These calculated values have been blurred a little, so none is exact

approximate DFT-HSE06 predicts that the indium-aluminum pair (InHf–AlHf) in monoclinic hafnium oxide (No. 14) (remark: the host may rearrange around Al_Hf–In_Hf(+1); a lower state of Al_Hf–In_Hf(+1) may be missing; the host may rearrange around Al_Hf(+1)) has a complex binding energy for (Al_Hf–In_Hf)¹⁺ formed from Al_Hf¹⁺ + In_Hf⁰ (isolated defects minus complex) of 1.37 eV.